Approximate values from a learned model for materials that may not exist (not first-principles results):

According to ML-GW (G0W0 from HSE06), intermetallic CdSnBi2 (P-4m2, tetragonal) has an estimated VBM–CBM gap of 0.05 eV. At the ML-DFT-HSE06 level, rubidium aluminum telluride (RbAlTe2) (C2/c, monoclinic) shows an estimated VBM–CBM gap of 2.91 eV. According to ML-DFT-HSE06, Ca2Mn(BO3)2 (P-1, triclinic) has an estimated VBM–CBM gap of 4.80 eV. At the ML-DFT-HSE06 level, cobalt zirconium fluoride (CoZr2F5) (P-1, triclinic) shows an estimated VBM–CBM gap of 0.95 eV.